crystal, space group, case, theory, remark, result
Sc₂S₃(001) deposited on Ar(110), -, -, ML-r2SCAN+rVV10 with HSE06 band edges, -, VBO (Sc₂S₃ − Ar) 5.53 eV
RaSe, P63mc, "Ra migration by the vacancy mechanism, charge: 2, path: the easiest", ML-r2SCAN on a learned potential's paths, -, migration barrier Em 0.93 eV
CsBa₂Ni₂F₁₁, I4/mmm, -, ML-r2SCAN+U, -, electron effective mass 5.8 mₑ
I4/mcm TiSb2(101) on P63mc AlN(10-10), -, -, ML-r2SCAN+rVV10 with HSE06 band edges, this method failed a lab check, n-SBH 2.55 eV
Cs2TlAsS4, I-42m, -, ML-r2SCAN meta-GGA, -, formation energy per atom -0.83 eV/atom
a-SiO₂-MgO-Y₂O₃ (molar ratio 69.9:22.6:7.5), -, -, an ML model of a learned potential, -, mass density (ρ) 2.80 g/cm³
Zr₂O₃, Cm, -, ML-r2SCAN+U, -, hole effective mass 0.97 mₑ
AgC₄N₃, Ima2, -, "ML-r2SCAN+rVV10, without spin-orbit coupling, averaged at 300 K, over all directions", -, average effective mass of holes 3.09 mₑ
amorphous Si74Ti26 at 2.689 g/cm³, -, -, ML-r2SCAN+rVV10, a learned potential made the glass, energy of formation ΔEf 0.04 eV/atom
CsBaBi, F4̄3m, -, ML-r2SCAN meta-GGA, -, optical dielectric constant calculated with r2SCAN 6.59
Ag6InBi, Pmm2, -, ML-r2SCAN meta-GGA, -, ωp 5.53 eV
KTlTa4O4F16, Pnn2, -, ML-r2SCANh, -, high-frequency dielectric constant ε∞ 2.43